Surrogate-model predictions:

crystal; symmetry; system; theory; formation energy [eV]
Li2CdGeTe2Se2; C2; neutral Se vacancy, Se-rich; ML-r2SCAN+rVV10; 2.17
monoclinic Bi₂MgTe₄; C2/m; neutral Bi vacancy, in the bismuth-rich limit; ML-r²SCAN; 2.10
orthorhombic Cu₅NiMn₆O₁₆; C222₁; neutral O vacancy, in the oxygen-rich limit; ML-r²SCAN; 2.91
monoclinic ordered ZnZr₀.₅Ti₀.₅N₂; Pc; neutral N vacancy, in the nitrogen-rich limit; ML-r²SCAN; 3.23
hexagonal V₂ReOs; P6₃mc; neutral Re vacancy, in the rhenium-rich limit; ML-r²SCAN; 2.83
orthorhombic HfV₂Ir₆Pt₃; Ama2; neutral Pt vacancy, in the platinum-rich limit; ML-r²SCAN; 2.02
CeN; Fm-3m; neutral N vacancy, N-rich; ML-r²SCAN; 3.69
cubic Sc₃TiN₃; I4̄3m; neutral N vacancy, in the nitrogen-rich limit; ML-r²SCAN; 4.70